Properties predicted by machine learning for real and hypothetical materials

monoclinic La2Si2O7 (001)/hexagonal MoS2 (0001) junction by ML-r2SCAN+rVV10 (remark: this method failed a lab check) => work of separation 0.3 J/m²
CrB-type TaB (010) contact on trigonal CaCd2As2 (0001) by ML-r2SCAN+rVV10 with HSE06 band edges (remark: this method failed a lab check) => electron barrier 0.2 eV
Au18In12La10Tl5 (space group P-3m1) by ML-r2SCAN => plasma frequency 2.9 eV
ClCs2HS (space group P4/nmm) by ML-HSE06 => estimated band gap 4.6 eV
C2CuF12GeIn2O4 (space group C2/m) by ML-HSE06 => estimated band gap 4.7 eV
Ca2CeO4 (101) surface (space group Pbam) by ML-r2SCAN => surface energy 1.0 J/m²
amorphous Y17.4Ti9.4Hf6.5Si2.9O63.8 by ML-r2SCAN (remark: a learned potential made the glass) => static dielectric constant 20
AlNO2Zn2 (space group Cmc2_1), Si-for-Al substitution (Si_Al) by ML-HSE06 (remark: further charges may be stable) => transition level above valence band (+1/0) 3.3 eV
Ba2BiFeO6 (space group Fm-3m) by ML-r2SCAN+U (remark: without LO-TO splitting) => highest zone-center phonon 626 cm⁻¹
LiIn5S6 (space group P21/m) by ML-r2SCAN+rVV10 => electron effective mass 0.5 electron masses
Al2CuNaTe4 (space group I-42m) by ML-HSE06 => estimated band gap 1.6 eV
amorphous arsenic-selenium-sulfur (9 at.% As, 78 at.% Se and 13 at.% S) by ML-r2SCAN+rVV10 (remark: a learned potential made the glass) => density 4.0 g/cm³
Li2Se4W (space group R-3) by ML-r2SCAN => electronic permittivity 5.1
CsCl-type TmTl (110)/trigonal SiO2 (01-11) junction by ML-r2SCAN+rVV10 (remark: this method failed a lab check) => work of separation 2.1 J/m²
Dy2O3 (space group C2/m), O vacancy by ML-HSE06 (remark: further charges may be stable; 4f levels left out) => transition level above valence band (+1/0) 4.3 eV
C16H22N8NiO10 (space group C2/c) by ML-r2SCAN+rVV10 => estimated band gap 2.6 eV
Pnma MoO3(100) on Pmc21 YAlN2(010) [wurtzite (10-10)], fit 2 by ML-r2SCAN+rVV10 with HSE06 band edges => valence offset (film less substrate) -2.2 eV
NaCl-type ThGe (100)/cubic BeS (110) junction by ML-r2SCAN+rVV10 (remark: this method failed a lab check) => work of separation 0.6 J/m²
InMgO2 (space group P6_3/mmc) by ML-r2SCAN => shear modulus 59 GPa
Rb3La3PaSe8 (space group R-3m) by ML-r2SCAN+rVV10 => shear modulus 17 GPa
barium metastannate (space group R3c), neutral O vacancy (V_O), O-rich by ML-r2SCAN => formation energy 4.3 eV
GeMgN3Zr2 (space group Pc) by ML-r2SCAN => formation energy -1.4 eV per atom
CoMnOTe (space group P-4m2) by ML-HSE06 => estimated band gap 0.2 eV
Ga2Cr4O9 (space group P-3c1), (0001) surface by ML-r2SCAN+U => surface energy 1.6 J/m²
AgAs2 (space group P63/mmc), neutral As vacancy, As-rich by ML-r2SCAN => formation energy 0.7 eV
amorphous Si24Sr14.1O62 by ML-r2SCAN (remark: a learned potential made the glass) => formation energy -3.1 eV/atom
CoAl (110)–Sn-terminated CaSnO3 (010) interface by ML-r2SCAN+rVV10 with HSE06 band edges => electron barrier 1.0 eV
A15 wolfram, isolated Ba solute atom by ML-r2SCAN => heat of solution from its element 7.4 eV
CoIrNi4Pd2 (space group P2/m) by ML-r2SCAN => estimated band gap 0.0 eV
Bi3O7V (space group P-1) by ML-PBEsol => estimated band gap 2.4 eV
CaMg7O8 (space group Fm-3m) by ML-r2SCAN => shear modulus 119 GPa
PPt3 (space group I4/mmm), (112) surface by ML-r2SCAN => adsorption energy of H by r2SCAN -0.5 eV